Approximate values from a learned model (not simulated directly).

Formula & Space group & System & Functional & Remark & Result \\
\hline
(110)-oriented BeSr₂H₄O₅ surface & P1, triclinic & - & ML-r2SCAN & - & ionization potential (IP) 5.1 eV \\
Ca₀.₉₅Ti₀.₀₅O₁.₀₅ glass & - & - & ML-r²SCAN+rVV10 & a learned potential made the glass & modulus of elasticity 69 GPa \\
Cu (100) (Fm-3m) covered by TaAs₂ (10-1) (C2/m), fit 2 & - & - & ML-r²SCAN+rVV10 & this method failed a lab check & work per unit area to separate the interface into two free surfaces 2.1 J/m2 \\
bilayer MnTe & - & - & ML-r²SCAN+rVV10 & this method failed a lab check & energy per unit area required to separate the layers 0.32 J/m2 \\
Fe-Co compound Fe₃Co & P4/mmm, tetragonal & - & ML-PBEsol & - & resistivity ρ at 300 K 4.4 μΩ-cm \\
B (10-11) (R-3m) covered by SrSn (010) (Cmcm), fit 2 & - & - & ML-r²SCAN+rVV10 & this method failed a lab check & work per unit area to separate the interface into two free surfaces 1.9 J/m2 \\
scandium rhodium copper silicide ScRhCuSi₂ & I-4m2, tetragonal & - & ML-r2SCAN & - & estimated energy gap 0.0 eV \\
ordered Ga₀.₅Al₀.₅As & P-4m2, tetragonal & Fe at the Ga position (Fe_Ga) & ML-HSE06 & further charges may be stable & acceptor ionization energy (0/-) 0.6 eV \\
Nb₃In on top of c-BN (001) & - & - & ML-r2SCAN & - & interfacial energy 3.4 J/m2 \\
barium lanthanum oxide BaLa₂O₄ & Fd-3m, cubic & vacancy on the O sublattice (V_O) & ML-r²SCAN with HSE06 band edges & further charges may be stable & (+/0) thermodynamic transition level above the valence band edge 4.0 eV \\
Cd₂BaS₃O₄ & P3m1, trigonal & temp. 300 K & ML-r2SCAN & - & isotopically pure lattice thermal conductivity 1.2 W m⁻¹ K⁻¹ \\
calcium ruthenium nitride CaRuN₃ & P2/m, monoclinic & (001) surface & ML-r2SCAN & - & surface energy γ 0.8 J/m2 \\
ZrAl₃ on top of ZnS (110) & - & - & ML-r2SCAN & - & interfacial energy 0.7 J/m2 \\
Pd₇Se₄ (100) (P2₁2₁2) covered by Ag₃Sn (100) (Pmmn), fit 3 & - & - & ML-r²SCAN+rVV10 & this method failed a lab check & work per unit area to separate the interface into two free surfaces 2.0 J/m2 \\
Fe-Pt-Sn compound FePtSn & F-43m, cubic & - & ML-PBEsol & - & resistivity ρ at 300 K 13 μΩ-cm \\
GaAsP (6.25% P)/Al₀.₃₇₅Ga₀.₆₂₅As₀.₈₁₂₅P₀.₁₈₇₅ heterojunction, (110) orientation, at the in-plane lattice constant of GaAs & - & - & ML-HSE06 + SOC & this method failed a lab check & Ec(second layer) - Ec(first layer) 0.3 eV \\